Rough figures, taken from calculations and perturbed at random.

We report the approximate r2SCAN meta-GGA segregation energy at the deepest site for Sc in Pd at 900 K as -0.42 eV.
For a system consisting of Ni alloyed with Zr (T = 900 K), the approximate r2SCAN meta-GGA segregation energy at the deepest site is -1.14 eV.
Checked the approximate r2SCAN meta-GGA segregation energy at the deepest site for Co alloyed with Mg (T = 400 K) and got about -0.8 eV.
If approximate r2SCAN meta-GGA is used for Pt alloyed with Fe (T = 650 K), the resulting segregation energy at the deepest site is 0.06 eV.
